Machine-learning estimates, not calculations

compound & functional & remark & work of separation [J/m²] \\
\hline
K(100) [Im$\bar{3}$m] grown on Y$_3$TaO$_7$(010) [C222$_1$] & estimated r²SCAN+rVV10 & this method failed a lab check: work of separation & 0.86 \\